Predictions of a model fitted to DFT (not simulated directly)

We ran ML-r2SCAN on amorphous Hf59Al41 oxynitride with 9% N (remark: a learned potential made the glass) and found that its static dielectric constant is 16.

We ran ML-r2SCAN on InCoMg2 (space group P6_3/mmc, #194) and found that its heat of formation is 0.0 eV per atom.